Estimates, from a fitted model

For each compound: ML-estimated enthalpy of formation from the elements [eV/atom]; ML-estimated melting point [kelvins]; ML-estimated highest phonon frequency [cm⁻¹]; ML-estimated bulk modulus B [GPa]
MoBr5, -0.57 505 318 11
Zn2Ga, -0.05 528 213 74
P21/c Ca3Ge2O7, -2.79 1749 845 80
Ag2TlSe2, -0.18 823 177 38
P-3m1 Cs2SnF6, -2.99 941 564 19
Y6O (No. 166), -0.95 1685 314 56
Ni0.5Mn0.5Bi (No. 194), -0.09 930 203 56
RhFe8, -0.04 1674 314 150
P21/c Ag2SnCl6, -0.94 558 317 18
TaSi4, -0.30 1876 426 160
NdLaSe3 (No. 62), -2.20 1826 208 67
BaSH6Se7, -0.41 544 1883 17
I4/m Nb4.77O0.4Te3.6, -0.58 1756 340 90
Ge0.98Si0.02Sb2, -0.03 746 250 43
Ga11Pr3, -0.55 1178 239 74
Mg2O, -1.95 1699 421 80
OsKCl5, -1.09 534 393 12
TaI5, -0.47 659 214 11
Mg0.4Co2.6O4, -1.52 1851 686 220
Ti2Ni3, -0.39 1438 301 160
NaAl6, -0.02 853 362 60
CsH2BrO, -1.42 542 2305 13
Y15PrO24 (No. 5), -3.92 2522 614 150
Fm-3m Rb2NaScCl6, -2.38 993 324 22